Surrogate-model predictions

estimated r2SCAN gives interstitial W diffusion in C in Fd-3m (diamond-cubic, charge +1) a migration enthalpy of 2.94 eV.

estimated r2SCAN gives the interstitial Ta atom, q = +3 in tetragonal ZrO2 an activation energy for migration of 2.13 eV.

surrogate r2SCAN gives chromium migration by the vacancy mechanism in Si in Fd-3m (diamond-cubic, on Si's site, paired with a vacancy of Si, charge -2) a migration barrier of 1.65 eV.

estimated r2SCAN predicts that Sb_int carrying total charge +3 in ZrSiO4 (zircon-type) has an energy barrier for diffusion (excluding formation) of 1.5 eV.

ML-predicted r2SCAN gives interstitial I atoms with charge -1 in GaSb (zinc-blende) a migration barrier of 1.15 eV.

ML-predicted r2SCAN gives interstitial Mn with charge 0 in bixbyite Y2O3 a migration barrier of 0.65 eV.

ML-estimated r2SCAN gives vacancy-mediated bromine diffusion in TiO2 in P42/mnm (rutile, on O's site, paired with a vacancy of O, charge +3) a hopping barrier for long-range diffusion of 1.78 eV.

surrogate r2SCAN predicts that Zr on the C site paired with a C vacancy in the +4 charge state in SiC (3C) has a kinetic barrier to long-range diffusion of 5.11 eV.